Rough figures, taken from calculations and perturbed at random

{"compound": "GaSb", "system": "B interstitial migration, 1+ charge state", "method": "approximate r2SCAN meta-GGA", "migration barrier for 3D diffusion [eV]": 0.4}